Output of a DFT surrogate (not first-principles results)

## Si$_{5}$O(PO$_{4}$)$_{6}$ [R$\bar{3}$], nitrogen incorporated on the oxygen sublattice (N$_{O}$)
ML-r²SCAN with HSE06 band edges results
remark: further charges may be stable
(0/+1) defect level below the bottom of the conduction band: 7.53 eV

## AgBi$_{2}$S$_{3}$H [P2$_{1}$/m], hydrogen antisite on the sulfur site (H$_{S}$)
ML-r²SCAN+rVV10 with HSE06 band edges results
remark: further charges may be stable
(0/+1) defect level below the bottom of the conduction band: 0.49 eV

## BaHf$_{2}$O$_{5}$ [Cmce], chlorine incorporated on the oxygen sublattice (Cl$_{O}$)
ML-DD-RSH-CAM results
remark: further charges may be stable
(0/+1) defect level below the bottom of the conduction band: 0.74 eV

## FeNbO$_{4}$ [C2/m], lithium interstitial (Li$_{i}$)
ML-HSE results
remark: further charges may be stable
(0/+1) defect level below the bottom of the conduction band: 0.36 eV

## W$_{3}$Te$_{2}$Se$_{4}$ [P$\bar{6}$m2], hydrogen interstitial (H$_{i}$)
ML-DD-RSH-CAM results
remark: further charges may be stable
(0/+1) defect level below the bottom of the conduction band: 0.01 eV

## ZrS$_{2}$ [P$\bar{3}$m1], fluorine incorporated on the sulfur sublattice (F$_{S}$)
ML-r²SCAN+rVV10 with HSE06 band edges results
remark: further charges may be stable
(0/+1) defect level below the bottom of the conduction band: 0.00 eV

## Na$_{3}$VO$_{3}$Se [R3c], nitrogen incorporated on the oxygen sublattice (N$_{O}$)
ML-HSE results
remark: further charges may be stable
(0/+1) defect level below the bottom of the conduction band: 3.22 eV

## Zn2SiO4 [I-42d], Cl on O's site
ML-r²SCAN with HSE06 band edges results
remark: further charges may be stable
(0/+1) defect level below the bottom of the conduction band: 0.03 eV

## BeZnSn$_{2}$As$_{4}$ [I$\bar{4}$], calcium incorporated on the beryllium sublattice (Ca$_{Be}$)
ML-r²SCAN with HSE06 band edges results
remark: further charges may be stable
(0/+1) defect level below the bottom of the conduction band: 1.01 eV

## Au$_{2}$(Se$_{2}$O$_{5}$)(SeO$_{3}$)$_{2}$ [C2/c], hydrogen interstitial (H$_{i}$)
ML-r²SCAN with HSE06 band edges results
remark: further charges may be stable
(0/+1) defect level below the bottom of the conduction band: 1.03 eV

## CaTiV2O8 [I-4m2], Nb on Ti's site
ML-DD-RSH-CAM results
remark: further charges may be stable
(0/+1) defect level below the bottom of the conduction band: 0.71 eV

## ordered Hg$_{0.25}$Cd$_{0.75}$Te [P$\bar{4}$3m], lanthanum incorporated on the mercury sublattice (La$_{Hg}$)
ML-HSE results
remark: further charges may be stable
(0/+1) defect level below the bottom of the conduction band: 0.00 eV

## SrNiF$_{6}$ [R$\bar{3}$m], sulfur incorporated on the fluorine sublattice (S$_{F}$)
ML-r²SCAN with HSE06 band edges results
remark: further charges may be stable
(0/+1) defect level below the bottom of the conduction band: 1.88 eV

## Mg6Se5S [C2/m], F on Se's site
ML-r²SCAN with HSE06 band edges results
remark: further charges may be stable
(0/+1) defect level below the bottom of the conduction band: 0.01 eV

## Au$_{3}$SnP$_{7}$ [P2$_{1}$/m], sulfur incorporated on the phosphorus sublattice (S$_{P}$)
ML-DD-RSH-CAM results
remark: further charges may be stable
(0/+1) defect level below the bottom of the conduction band: 0.00 eV

## ZnSiP$_{2}$ [I$\bar{4}$2d], phosphorus vacancy defect (Vac$_{P}$)
ML-r²SCAN with HSE06 band edges results
remark: further charges may be stable
(0/+1) defect level below the bottom of the conduction band: 1.02 eV

## Be$_{2}$SnSiP$_{4}$ [I$\bar{4}$], phosphorus vacancy defect (Vac$_{P}$)
ML-HSE results
remark: further charges may be stable
(0/+1) defect level below the bottom of the conduction band: 0.73 eV

## BaMg$_{2}$Sb$_{2}$ [P$\bar{3}$m1], potassium incorporated on the barium sublattice (K$_{Ba}$)
ML-HSE results
remark: further charges may be stable
(0/+1) defect level below the bottom of the conduction band: 1.54 eV

## C$_{9}$H$_{7}$NO$_{4}$Zn [C2/c], chlorine incorporated on the oxygen sublattice (Cl$_{O}$)
ML-r²SCAN+rVV10 with HSE06 band edges results
remark: further charges may be stable
(0/+1) defect level below the bottom of the conduction band: 1.71 eV

## Ag$_{3}$AuSeS [I2$_{1}$3], strontium incorporated on the silver sublattice (Sr$_{Ag}$)
ML-r²SCAN with HSE06 band edges results
remark: further charges may be stable
(0/+1) defect level below the bottom of the conduction band: 0.02 eV

## YPSe$_{3}$S [P$\bar{1}$], bromine incorporated on the selenium sublattice (Br$_{Se}$)
ML-HSE results
remark: further charges may be stable
(0/+1) defect level below the bottom of the conduction band: 0.93 eV

## Ca$_{3}$Ge$_{2}$ [P4$_{3}$2$_{1}$2], gallium incorporated on the germanium sublattice (Ga$_{Ge}$)
ML-r²SCAN with HSE06 band edges results
remark: further charges may be stable
(0/+1) defect level below the bottom of the conduction band: 0.65 eV

## LuPtF$_{7}$ [P2$_{1}$/c], interstitial fluorine (F$_{i}$)
ML-HSE results
remark: further charges may be stable
(0/+1) defect level below the bottom of the conduction band: 3.99 eV

## MgSeO4 [Cmcm], Al on Mg's site
ML-r²SCAN with HSE06 band edges results
remark: further charges may be stable
(0/+1) defect level below the bottom of the conduction band: 1.39 eV